Within ML-r2SCAN+rVV10, a cubic MgS(100)/tetragonal SrWO$_{4}$(112) junction (remark: this method failed a lab check) is found to have a work of separation per unit area of 0.8 J/m².
Within ML-r²SCAN, largely disordered Zr$_{3}$Rh in contact with a-ZrO$_{2}$ (remark: a learned potential made the glass) is found to have an unrelaxed interfacial separation energy per unit area of 4.3 J/m².